Neural-network predictions for real and hypothetical materials.

zinc(II) sulfide (P3m1), copper-for-zinc substitution (Cu_{Zn}) / ML-HSE06 hybrid DFT (remark: further charges may be stable) / (1+/0) defect level above the top of the valence band 0.03 eV
BaAl4Te7 (Pmn21), Te on Al's site / ML-DD-RSH-CAM (remark: further charges may be stable) / (1+/0) defect level above the top of the valence band 0.81 eV
AgCuZnSnTe₄ (I4̄), magnesium-for-copper substitution (Mg_{Cu}) / ML-r2SCAN+rVV10 with HSE06 band edges (remark: further charges may be stable) / (1+/0) defect level above the top of the valence band 0.42 eV
MgHg₃Se₄ (P4̄3m), antisite selenium on the mercury sublattice (Se_{Hg}) / ML-HSE06 hybrid DFT (remark: further charges may be stable) / (1+/0) defect level above the top of the valence band 0.38 eV
ZnSnP₁₄ (Pnma), selenium-for-phosphorus substitution (Se_{P}) / ML-DD-RSH-CAM (remark: further charges may be stable) / (1+/0) defect level above the top of the valence band 1.48 eV
indium(III) molybdate (Pbcn), native oxygen interstitial (Oᵢ) / ML-HSE06 hybrid DFT (remark: further charges may be stable) / (1+/0) defect level above the top of the valence band 1.32 eV
Ba2Lu2O5 (Ima2), interstitial H / ML-HSE06 hybrid DFT (remark: further charges may be stable) / (1+/0) defect level above the top of the valence band 2.59 eV
germanium oxide (P3₁21), fluorine-for-oxygen substitution (F_{O}) / ML-DD-RSH-CAM (remark: further charges may be stable) / (1+/0) defect level above the top of the valence band 6.30 eV
lanthanum monophosphide (P6₃mc), native lanthanum interstitial (Laᵢ) / ML-DD-RSH-CAM (remark: further charges may be stable) / (1+/0) defect level above the top of the valence band 1.30 eV
BaHf₂O₅ (Pnma), lithium in an interstitial position (Liᵢ) / ML-HSE06 hybrid DFT (remark: further charges may be stable) / (1+/0) defect level above the top of the valence band 5.30 eV
Ge3N4 (P63/m), Ge on N's site / ML-DD-RSH-CAM (remark: further charges may be stable) / (1+/0) defect level above the top of the valence band 3.04 eV
CuGaTeSe (Cc), iron-for-copper substitution (Fe_{Cu}) / ML-HSE06 hybrid DFT (remark: further charges may be stable) / (1+/0) defect level above the top of the valence band 0.81 eV
Ca5V3O12F (P63/m), O on F's site / ML-r2SCAN with HSE06 band edges (remark: further charges may be stable) / (1+/0) defect level above the top of the valence band 0.37 eV
C₁₄H₁₁KO₄ (C2/c), potassium monovacancy (V_{K}) / ML-HSE06 hybrid DFT (remark: further charges may be stable) / (1+/0) defect level above the top of the valence band 0.15 eV
CaMgBa₂Se₄ (P2/m), hydrogen in an interstitial position (Hᵢ) / ML-HSE06 hybrid DFT (remark: further charges may be stable) / (1+/0) defect level above the top of the valence band 1.61 eV
germanium(IV) selenide (C2), fluorine-for-selenium substitution (F_{Se}) / ML-DD-RSH-CAM (remark: further charges may be stable) / (1+/0) defect level above the top of the valence band 1.40 eV